compound  symmetry  case  method  remark  result
AlLaO₃  R-3c  Cl incorporated on the O sublattice (Cl(O)), growth conditions most conducive to defect formation  ML-r2SCAN with HSE06 band edges  further charges may be stable  energy of defect formation with the Fermi level at the gap centre 2.60 eV
bilayer Pd2TlSe3  -  -  ML-r2SCAN+rVV10  this method failed a lab check  interfacial work of separation 0.526 J m-2
cubic CaO(100) on a hexagonal SrAgP(10-12) substrate  -  -  ML-r2SCAN+rVV10 with HSE06 band edges  -  VBO (CaO − SrAgP) -3.21 eV
Fd-3m Ge(110) on P-43m Cu3TaSe4(110)  -  -  ML-r2SCAN+rVV10 with HSE06 band edges  -  VBO (Ge − Cu₃TaSe₄) 1.15 eV